Estimates, from a fitted model

For each compound: ML-estimated volume per atom [Å³ per atom]; ML-estimated bulk modulus [GPa]; ML-estimated temperature of fusion [K]; ML-estimated heat of formation [eV per atom]
LiAl0.9Sb0.1C16Cl12O4F24: 16.19 7.8 315 -1.29
O9Sm4Sr3: 16.28 108 2379 -3.50
Cs4ZnPH3N2O3: 19.90 21.6 744 -1.20
Rb2MnPd: 39.3 12.1 624 0.00
sodium bismuth gold sulfide (NaBi2AuS5): 23.9 37.6 931 -0.43
SnSbCu: 22.3 65 715 -0.05
BaH4As2O4: 14.05 24.0 690 -1.31
LiSbGeO5: 11.69 98 1555 -1.95
As2TeO5 (space group Cc): 15.50 30.4 757 -1.23
RbPSeO2: 22.9 14.4 677 -1.89
intermetallic V6FeBi2 (space group P-62m): 15.90 134 1478 -0.03
Sb4SeCl12F12: 23.3 10.1 373 -1.46
potassium thallium zinc fluoride (K2TlZnF6): 15.99 53 962 -2.53
Er2Be2SiS7: 19.03 74 1545 -1.59
BiWIO3: 19.14 53 1095 -1.50
K5NaW2SeS8: 28.2 17.8 929 -1.14
sodium calcium nitride (Na2CaN2): 15.40 48.5 1039 -0.40
SnP2Se2.82Te0.18S3: 24.8 22.1 765 -0.27
Cr13Ga3Ag4S26: 18.30 91 1524 -0.80
K3EuSi3Rb2O10: 16.74 56 1438 -2.82
Y2SbO2: 19.42 78 1896 -2.92
In7H6N2Se: 17.40 32.8 627 -0.09
RbV3S2O12: 13.20 43.3 1084 -2.11
La3Ag4I13O36: 16.36 40.0 863 -0.81
barium terbium gallium sulfide (Ba2TbGaS5) (space group Cmc2_1): 25.8 51 1616 -2.04
praseodymium silver antimonide (PrAgSb): 25.6 65 1665 -0.83
HfB5ClO11: 13.04 82 1257 -2.56
thallium tin sulfide (TlSnS2): 25.9 25.6 846 -0.46
Na10PdC3N2Cl2O: 18.32 30.6 903 -0.81
Rb3Ta3CSO6 (space group P-1): 17.73 75 1565 -2.28
Zn3PK3Se2O11: 15.60 38.5 1037 -1.86
Fe2MoAs12: 17.40 116 1161 -0.17